Estimated by a model fitted to DFT

monoclinic HfO2 in P21/c, As on O's site next to Li on Hf's site / ML-estimated DFT-HSE06 (remark: shallow levels aren't counted) / transition level below conduction band (0/-2): 2.47 eV